R-3m Sb(0001) on Fm-3m HfN(100) was studied in ML-r2SCAN+rVV10 (remark: this method failed a lab check), where its work of separation equals 1.15 J/m².

Within ML-r2SCAN+rVV10, the hexagonal gallium nitride (10-10)/tungsten diselenide (0001) interface (remark: this method failed a lab check) is found to have a work of separation of 0.45 J/m².

the GST (0001)/barium stannate (100) interface was studied in ML-r2SCAN+rVV10 (remark: this method failed a lab check), where its work of separation equals 0.48 J/m².

the NbAu2 (11-20)/magnesium oxide (100) interface was studied in ML-r2SCAN+rVV10 (remark: this method failed a lab check), where its work of separation equals 1.10 J/m².